Surrogate-model predictions

Rh(111) on V-ended VB2(0001) (aluminium diboride structure)
functional: surrogate r2SCAN+rVV10
remark: this method has passed no lab check, and failed one on pairs that react
reversible work per unit area to separate the interface into two free surfaces: 6.2 J/m^2

NiGe (001) covered by Pd$_{5}$B$_{2}$ (100)
functional: surrogate r2SCAN+rVV10
work per unit area to separate the interface into two free surfaces: 3.1 J/m^2